ML estimates for known or invented materials (not first-principles results):

ML-r2SCAN run on BaRu₄Te₁₂ (space group Im3̄), neutral barium vacancy, at the Ba-rich extreme finished: defect formation energy = 4.53 eV
ML-r2SCAN run on amorphous gallium-tin-tellurium (27 at.% Ga, 8 at.% Sn and 65 at.% Te) (remark: a learned potential made the glass) finished: static dielectric constant = 23.1
ML-r2SCAN+rVV10 run on Pt (space group R-3m), dilute Sn solute finished: heat of solution from its element = -1.23 eV
ML-r2SCAN run on a-SiO₂/crystalline WZrC₂ interface (remark: a learned potential made the glass) finished: unrelaxed work of separation = 1.04 J/m²
ML-PBE0 run on SrClF3 (space group P-6m2) (remark: without LO-TO splitting) finished: top optical phonon = 523 cm⁻¹
ML-r2SCAN run on MgNb4Ir5 (space group P4/mmm) (remark: without LO-TO splitting) finished: top optical phonon = 273 cm⁻¹
ML-r2SCAN+rVV10 run on Fm-3m TiN(100) on F-43m InP(110) (remark: this method failed a lab check) finished: work of separation = 0.80 J/m²
ML-HSEsol run on Cs₂₀BV₃C₁₆F₈ (space group Amm2) finished: energy of formation = -0.87 eV per atom